compound, symmetry, theory, result
RbAlSiS4, Pna21, ML-r²SCAN, ε_∞ 3.7
tetragonal TiGeO3, "P4mm, no. 99", ML-r²SCAN, optical dielectric constant calculated with r2SCAN 5.8
orthorhombic Zn2(N3)N, "Pna2_1, no. 33", ML-r²SCAN, optical dielectric constant calculated with r2SCAN 4.4
orthorhombic CaLa4Al4TiO15, "Cmmm, no. 65", ML-HSE06, ε_∞ 4.3